YCuAl11 (C2/m), (131) surface | ML-r²SCAN+rVV10 | work function: 4.15 eV
LaIn (P4/mmm, #123), (001) surface plane | ML-DFT (r2SCAN) | work function: 3.49 eV
LiBi2O3 (Immm), (100) surface | ML-DFT (r2SCAN) | work function: 3.53 eV
TiNbP<sub>3</sub> (R-3, #148), (01-12) surface plane | ML-DFT (r2SCAN) | work function: 4.81 eV